Crystal & Functional & Remark & n-SBH [eV] \\
\hline
Ni3B on top of α-Ga2O3(11-20) & ML-r2SCAN with HSE06 band edges & this method failed a lab check & 0.58 \\
MoN on AlN(10-10) & ML-r2SCAN with HSE06 band edges & this method failed a lab check & 3.09 \\
CrB on top of N-terminated diamond(110) & ML-r2SCAN with HSE06 band edges & this method failed a lab check & 2.50 \\
ZrAg on top of AlGaSb2(001) & ML-r2SCAN with HSE06 band edges & this method failed a lab check & 0.34 \\